Q: What does ML-r²SCAN+rVV10 with HSE06 band edges give for a silicon diselenide (010) [Ibam]/calcium monophosphide (101̄0) [P6̄2m] stack?
A: The valence offset (film less substrate) is -2.02 eV.

Q: What does ML-r²SCAN with HSE06 band edges give for O-site F (F_O) in RbPaO₃ [C2/m] (at the allowed chemical potentials that minimize its formation energy) (remark: further charges may be stable)?
A: The formation energy with Fermi level in mid gap is -0.63 eV.

Q: What does ML-r²SCAN+U+rVV10 give for MgMn₄Al₂O₁₂ [Immm]?
A: The mean electron mass is 1.68 m_e.

Q: What does ML-r²SCAN+rVV10 give for amorphous As20Te42S33Ga5 (remark: a learned potential made the glass)?
A: The Young's modulus is 19.4 GPa.

Task: estimate the ML-r²SCAN with hybrid band edges result for a-Nb₀.₆Y₀.₄O₁.₈N₀.₂ in contact with single-layer tungsten disulfide (remark: a learned potential made the glass; this method failed a lab check).
Answer: electron barrier 0.75 eV

Q: What does ML-r2SCAN meta-GGA give for Ti₂Co₂CuPd₂Ru [P1̄]?
A: The energy of formation is -0.32 eV/atom.

Task: estimate the ML-r²SCAN+rVV10 result for ammonium trifluoroberyllate (NH₄BeF₃) [P2₁/c] (remark: without LO-TO splitting).
Answer: top optical phonon 3585 cm-1

Task: estimate the ML-r2SCAN meta-GGA result for ytterbium niobate (YbNbO₄) [P2/c] (temperature: 300 K).
Answer: isotopically pure lattice thermal conductivity 5.7 W/(m K)

Q: What does ML-r²SCAN+rVV10 with HSE06 band edges give for the zirconium nitride (100)–single-layer indium monoselenide interface (remark: this method failed a lab check)?
A: The electron barrier is 0.26 eV.

Task: estimate the ML-r²SCAN+rVV10 with HSE06 band edges result for Mo-site Ta (Ta_Mo) in WMoSe₂S₂ [P6̄m2] (remark: further charges may be stable).
Answer: transition level above valence band (0/-1) 0.06 eV

Task: estimate the ML-r2SCAN meta-GGA result for the (112̄0) surface plane of LaCuIn [P6̄2m].
Answer: surface energy 1.07 J/m2

Task: estimate the ML-r²SCAN+rVV10 result for ruthenium aluminide (110) [Pm3̄m] on a germanium dioxide (110) [P4₂/mnm] substrate (remark: this method failed a lab check).
Answer: work of separation 1.62 J/m²